Estimates for ideal, clean interfaces

1. rhombohedral NaInSe2(01-12) on a cubic CdS(110) substrate: estimated r2SCAN+rVV10 work of interfacial separation 0.37 J/m2
2. R-3m RbLuO2(0001) on P63/mmc WSe2(0001): estimated r2SCAN+rVV10 work of interfacial separation 0.34 J/m2
3. CaCu5-type ThIr5(10-10) on a tetragonal AgAlSe2(110) substrate: estimated r2SCAN+rVV10 (remark: this method failed a lab check: work of separation) work of interfacial separation 2.51 J/m2
4. monoclinic TaS3(10-2) on a fcc Cu(111) substrate: estimated r2SCAN+rVV10 work of interfacial separation 1.03 J/m2
5. body-centered tetragonal In(110) on a D0a TaNi3(100) substrate: estimated r2SCAN+rVV10 work of interfacial separation 2.65 J/m2
6. Cu3Au(111) on TiSi(210) (FeB structure): estimated r2SCAN+rVV10 (remark: this method has passed no lab check, and failed one on pairs that react) work of separation (WoS) 2.83 J/m2
7. trigonal Ge2Sb2Te5(0001) on a monoclinic V2O5(001) substrate: estimated r2SCAN+rVV10 work of interfacial separation 0.37 J/m2
8. Pm-3m YbHg(110) on Fm-3m TiN(100): estimated r2SCAN+rVV10 work of interfacial separation 1.55 J/m2